Values estimated by a neural network:

β-Al₀.₂₅In₀.₅Ga₁.₂₅O₃–β-AlIn₀.₅Ga₀.₅O₃ heterointerface grown on β-Al₀.₅In₀.₅GaO₃(001) by an ML model of a dielectric-dependent hybrid with spin–orbit coupling (remark: this method failed a lab check) → valence band offset ΔEv (positive if lower in β-AlIn₀.₅Ga₀.₅O₃) 0.19 eV
lead metagermanate–Ba₀.₅Sr₀.₅ZrO₃ heterointerface grown on SrTiO₃(001) by an ML model of a dielectric-dependent hybrid with spin–orbit coupling (remark: this method failed a lab check) → valence band offset ΔEv (positive if lower in Ba₀.₅Sr₀.₅ZrO₃) 1.04 eV
Ba₀.₅Ca₀.₅ZrO₃–silver niobate heterointerface grown on SrSnO₃(001) by an ML model of a dielectric-dependent hybrid with spin–orbit coupling (remark: this method failed a lab check) → valence band offset ΔEv (positive if lower in AgNbO₃) -1.23 eV
Sr₀.₅Pb₀.₅Zr₀.₅Hf₀.₅O₃–Ba₀.₅Pb₀.₅Zr₀.₇₅Hf₀.₂₅O₃ heterointerface grown on LaAl₀.₅Y₀.₅O₃(001) by an ML model of a dielectric-dependent hybrid with spin–orbit coupling (remark: this method failed a lab check) → valence band offset ΔEv (positive if lower in Ba₀.₅Pb₀.₅Zr₀.₇₅Hf₀.₂₅O₃) 0.31 eV
β-(In₀.₂₅Ga₀.₇₅)₂O₃–β-AlIn₀.₂₅Ga₀.₇₅O₃ heterointerface grown on β-Al₀.₂₅In₀.₅Ga₁.₂₅O₃(010) by an ML model of a dielectric-dependent hybrid with spin–orbit coupling (remark: this method failed a lab check) → valence band offset ΔEv (positive if lower in β-AlIn₀.₂₅Ga₀.₇₅O₃) 0.07 eV
PbHf₀.₂₅Ge₀.₇₅O₃–KTa₀.₂₅Nb₀.₇₅O₃ heterointerface grown on Ba₀.₅Sr₀.₅TiO₃(001) by an ML model of a dielectric-dependent hybrid with spin–orbit coupling (remark: this method failed a lab check) → valence band offset ΔEv (positive if lower in KTa₀.₂₅Nb₀.₇₅O₃) 0.75 eV
β-Al₀.₇₅In₀.₅Ga₀.₇₅O₃–β-AlGaO₃ heterointerface grown on β-Al₁.₅In₀.₅O₃(010) by an ML model of a dielectric-dependent hybrid with spin–orbit coupling (remark: this method failed a lab check) → valence band offset ΔEv (positive if lower in β-AlGaO₃) 0.06 eV
β-AlIn₀.₅Ga₀.₅O₃–β-(Al₀.₇₅Ga₀.₂₅)₂O₃ heterointerface grown on β-Al₀.₂₅Ga₁.₇₅O₃(010) by an ML model of a dielectric-dependent hybrid with spin–orbit coupling (remark: this method failed a lab check) → valence band offset ΔEv (positive if lower in β-Al₁.₅Ga₀.₅O₃) 0.12 eV
Ba0.5Sr0.5HfO3/CaZr0.75Ti0.25O3 on SrTiO3(001) by an ML model of a dielectric-dependent hybrid with spin–orbit coupling (remark: this method failed a lab check) → valence band offset ΔEv (positive if lower in CaZr₀.₇₅Ti₀.₂₅O₃) -0.08 eV
β-Al₀.₇₅In₀.₅Ga₀.₇₅O₃–β-Al₀.₇₅In₀.₂₅GaO₃ heterointerface grown on β-Al₀.₅Ga₁.₅O₃(001) by an ML model of a dielectric-dependent hybrid with spin–orbit coupling (remark: this method failed a lab check) → valence band offset ΔEv (positive if lower in β-Al₀.₇₅In₀.₂₅GaO₃) 0.18 eV
PbTiO3/Sr0.5Pb0.5Sn0.5Ti0.5O3 on KTa0.5Nb0.5O3(001) by an ML model of a dielectric-dependent hybrid with spin–orbit coupling (remark: this method failed a lab check) → valence band offset ΔEv (positive if lower in Sr₀.₅Pb₀.₅Sn₀.₅Ti₀.₅O₃) 0.30 eV
β-Al1.25In0.25Ga0.5O3/β-AlIn0.25Ga0.75O3 on β-Al0.5Ga1.5O3(001) by an ML model of a dielectric-dependent hybrid with spin–orbit coupling (remark: this method failed a lab check) → valence band offset ΔEv (positive if lower in β-AlIn₀.₂₅Ga₀.₇₅O₃) -0.08 eV
β-(Al₀.₇₅Ga₀.₂₅)₂O₃–β-(Al₀.₃₇₅Ga₀.₆₂₅)₂O₃ heterointerface grown on β-In₀.₂₅Ga₁.₇₅O₃(010) by an ML model of a dielectric-dependent hybrid with spin–orbit coupling (remark: this method failed a lab check) → valence band offset ΔEv (positive if lower in β-Al₀.₇₅Ga₁.₂₅O₃) -0.15 eV
lead hafnate–barium titanate heterointerface grown on GdScO₃(001) by an ML model of a dielectric-dependent hybrid with spin–orbit coupling (remark: this method failed a lab check) → valence band offset ΔEv (positive if lower in BaTiO₃) 0.58 eV
β-(Al₀.₇₅Ga₀.₂₅)₂O₃–β-AlIn₀.₂₅Ga₀.₇₅O₃ heterointerface grown on β-In₀.₂₅Ga₁.₇₅O₃(010) by an ML model of a dielectric-dependent hybrid with spin–orbit coupling (remark: this method failed a lab check) → valence band offset ΔEv (positive if lower in β-AlIn₀.₂₅Ga₀.₇₅O₃) -0.04 eV
β-AlIn₀.₂₅Ga₀.₇₅O₃–β-Al₀.₅In₀.₂₅Ga₁.₂₅O₃ heterointerface grown on β-AlGaO₃(010) by an ML model of a dielectric-dependent hybrid with spin–orbit coupling (remark: this method failed a lab check) → valence band offset ΔEv (positive if lower in β-Al₀.₅In₀.₂₅Ga₁.₂₅O₃) -0.19 eV